Machine-learned estimates follow: all values approximate what the named method would give, and none is a calculation or measurement. Some random noise has been added.

According to surrogate r2SCAN+rVV10, the relaxed work of separation (impurity left on the energetically preferred surface) for an overlayer of In(101) on N-ended tungsten carbide-type TaN(0001) with a sheet density of 6.0e14 S atoms per cm² at the buried interface (remark: this method has passed no lab check, and failed one on pairs that react) equals about 0.96 J/m².
Property: binding energy (separated minus paired, all defects neutral); system: the first-neighbour pair formed by the Au_i defect and a single Bi atom replacing O in In2O3; surrogate HSE06 value: 0.4 eV.
With the surrogate r2SCAN functional, the segregation energy (final minus initial energy as the dopant leaves the semiconductor interior for the best interface site) for one vanadium atom in an interstitial position at an interface site in the TiSi2/Ge(111) stack (remark: an idealized interface) works out to -4.07 eV.
Within the surrogate HSE06 approximation, the defect-defect binding energy for a single Ag adatom and C at a site normally held by Se in adjacent positions in the monolayer WSe2 lattice (remark: all defects neutral) takes the value 2.5 eV.
Surrogate r2SCAN puts the relaxed separation energy per unit area for the Au(111)/AlF3(01-12) (rhombohedral trifluoride structure) interface with H at 9.0 atoms per nm² (remark: not checked against measurements) at 0.0 J/m².
